Estimated by a model fitted to DFT

Crystal  Method  Remark  W_sep [J/m2]
Nb(110) deposited on ZnAl2O4(001)  ML-estimated r2SCAN+rVV10  this method failed a lab check: a work of adhesion's change between two substrates  1.61
CuZn(110) deposited on OsO2(101)  ML-estimated r2SCAN+rVV10  this method has passed no lab check, and failed one on pairs that react  1.89